ML estimates for known or invented materials (not calculations):

According to ML-r²SCAN+rVV10 shifted to the HSE06 gap, Rb2PbCaBr6 [P-1] has an α_dir(589 nm) of 0.0 per μm.
At the ML-r²SCAN+rVV10 level, KSe3 [Pc] (at 300 K) shows a coherence contribution to lattice thermal conductivity in percent of 36.6.
At the ML-r2SCAN level, Pd2ClF3 [P1] shows an unsigned hydrostatic piezo coefficient d_h of 2.66 pC/N.
At the ML-r²SCAN, against HSE06's band edges level, B on Si's site in MgZnSi2As4 [I-4] shows a depth of the deepest CTL from the closest band edge of 0.270 eV.
At the ML-r²SCAN+rVV10 level, Y2TaAl2TeS2 [P4/nbm] shows a solar absorptivity of the opaque material of 53.1 %.
According to ML-r²SCAN+rVV10, AlInSnBi3Sb6 [Pm] has an absorptive part of the interband relative permittivity at 5 eV of 5.59.
At the ML-r2SCAN level, Ni2Rh2ZnP [P4mm] shows a Θ_D of 414 K.
According to ML-r2SCAN, Sc2AgIn [I4/mmm] has a σ_abs/V for a small spherical nanoparticle in water at λ = 700–1350 nm of 7.03 μm²/μm³.
According to ML-r2SCAN, S2FeAl3 [R-3m] has a min(E_non-FM) − E_FM of -22 meV per magnetic atom.
According to ML-r2SCAN, Mg2Ga2O5 [Pnma] has an average ħω_LO of 73.9 meV.
According to ML-r2SCAN, SnGe3Sb4Se12S4 [C2] has a lattice vibrational free energy at 600 K of -192 meV/atom.
At the ML-r2SCAN level, BaIrAs3 [I4mm] shows a C44 of 45.3 GPa.
According to ML-r²SCAN+U, Pb2Ti3O9 [P1] has an estimated E_g (with SOC) of 1.66 eV.
At the ML-r²SCAN+rVV10 level, AgNpI6 [C2/m] shows a net magnetization of 0.020 T.
According to ML-r2SCAN, BaNbSn4 [Cmcm] has a resistivity–mean free path product along the worst axis of 46.7 ×10⁻¹⁶ Ω m².
At the ML-r²SCAN+SOC level, RbUO2(NO3)3 [R-3c] shows a k-linear spin-splitting coefficient of the valence band of 0.0000 eV Å.